ML-r²SCAN gives Rh8Pt2Sn [No. 12] a bulk modulus of 256 GPa.